Rough figures, taken from calculations and perturbed at random.

If approximate r²SCAN (Ansatz, on VASP's structure, k points: 4) is used for the As impurity occupying Si site 8 in the amorphous Ti0.62Si0.38 contact film on Si (sample 1, neighbouring atoms: 6 Ti and 2 Si), the resulting segregation energy from the bulk is about -0.60 eV.
The predicted segregation energy per defect for a Σ3(110) twist grain boundary in Mo with S substituted at the loose site, using approximate LDA (VASP, on a learned potential's structure, mesh ang: 32), is about -0.45 eV.
With exchange and correlation described by approximate dielectric-dependent hybrid + spin-orbit coupling, the electron barrier from the first layer into the second for the interface of β-Al0.5In0.25Ga1.25O3 with β-Al0.25In0.25Ga1.5O3 on β-Al0.5In0.25Ga1.25O3(010) is about -0.23 eV.
Approximate r²SCAN (VASP, relaxed) puts the shift of the electron barrier for P substituting for Si in atomic layer 1 (site 3, coordinated by 3 Ni, 2 Ge and 1 Si) in sample 3 of an amorphous Ni0.50(Si,Ge)0.50 contact on Si0.5Ge0.5 at about -0.05 eV.
The approximate HSE functional places the binding energy (positive if they attract) (As_Si(+1) + vanadium_Si(-1) → As_Si–vanadium_Si(0)) for As on Si's site next to vanadium (V, which isn't a vacancy) on Si's site in 4H-SiC (P63mc) at 0.50 eV.
For the complex formed by a N substitutional on O and a Mg substitutional on Al (N_O–Mg_Al) in θ-alumina, the binding energy (positive if they attract) (between neutral defects) at the approximate HSE level of theory is about 1.4 eV.
Within the approximate r²SCAN+rVV10 with HSE06 band edges approximation, the electron barrier from the lower sheet into the upper for monolayer CF stacked on monolayer In2Se3-oct takes the value about 1.08 eV.
The table lists the approximate r²SCAN+rVV10 with HSE06 band edges conduction offset (film less substrate) for I4/mmm La2O2Te(102) on P-3m1 La2O2Se(01-11) as about 0.6 eV.
For the complex formed by a Sc substitutional on Al and a Ge substitutional on Al (Sc_Al–Ge_Al) in aluminum nitride, the metastable transition level above valence band (0/-1) at the approximate r²SCAN level of theory is about 3.79 eV.
Question: For the Co Σ11(113) grain boundary with Si substituted at the tight site, what is the segregation energy per defect in approximate r²SCAN? Answer: 0.7 eV.
The energy relative to the main interface site (in place of As, in the interior of In0.25Ga0.75As) obtained with approximate r²SCAN for the In0.25Ga0.75As/GaAs(001) heterojunction with an interfacial C_As defect (1.56 x 10^14 cm^-2) is -0.04 eV.
In this work, the electron barrier for a film of TiGa3 on β-Ga2O3 (-201) (remark: this method failed its lab check) at the approximate r²SCAN with HSE06 band edges level is about -0.39 eV.
Modelling the complex formed by a missing N atom and a C substitutional on Si (v_N–C_Si) in beta-silicon nitride (remark: C_Si–v_N can rearrange into a lower defect) with approximate PBE0, one finds that the transition level above valence band (+1/0) is about 3.33 eV.
The solute-vacancy binding energy (positive if they attract) that approximate r²SCAN assigns to v_Au-mediated Ga_Au diffusion in gold is about 0.2 eV.
Turning to P3121 Te(10-10) on Fm-3m HfO2(110), the approximate r²SCAN+rVV10 with HSE06 band edges conduction offset (film less substrate) amounts to about -2.87 eV.
Approximate HSE06 + spin-orbit coupling shift of the electron barrier for the P-on-Si defect in atomic layer 3 (site 1, next to 4 Si atoms) of the Si/amorphous Ti0.50Si0.50 junction, wide sample 1: -0.06 eV.
For the migration barrier (in all three dimensions) of N hopping between interstitial positions in germanium dioxide (P3121, No. 152, α-quartz, singly negative), approximate r²SCAN yields 1.9 eV.
